Output of a DFT surrogate for materials that may not exist (not simulated directly):

| Crystal | Symmetry | System | Method | Migration energy barrier [eV] |
|---|---|---|---|---|
| AsCu2FO4 | C2/c | copper vacancy diffusion, ion charge: 2, path: the easiest | ML-HSE06 on a learned potential's paths | 0.98 |
| Al3InSb4 | P-43m | indium interstitial migration, ion charge: 3, path: the easiest | ML-r2SCAN+rVV10 on a learned potential's paths | 0.73 |
| Ca3Cu6Ga5 | Immm | gallium interstitial migration, path: the easiest | ML-r2SCAN on a learned potential's paths | 0.32 |
| FO4Sr2V | C2/m | fluorine vacancy diffusion, ion charge: -1, path: the easiest | ML-r2SCAN on a learned potential's paths | 0.66 |
| Au2Ga2HfZr | P-6m2 | zirconium vacancy diffusion, path: the easiest | ML-r2SCAN on a learned potential's paths | 2.69 |
| Y4V3Bi3O18 | R-3 | Bi migration by the vacancy mechanism, charge: 2, path: the easiest | ML-HSE06 on a learned potential's paths | 2.09 |
| Cl11Hg5Tl | C2/m | chlorine vacancy diffusion, ion charge: -1, path: the easiest | ML-HSE06 on a learned potential's paths | 0.73 |
| MoO | P-6m2 | O migration by the vacancy mechanism, path: the easiest | ML-r2SCAN on a learned potential's paths | 1.56 |